rubidium barium tantalum oxide (Rb₂BaTa₂O₇) (I4/mmm, #139), (001) slab by ML-r2SCAN → valence band maximum below the vacuum level 3.72 eV
body-centered cubic Nb, single antimony impurity atom by ML-r2SCAN → ΔH_sol (elemental solute reference) -1.06 eV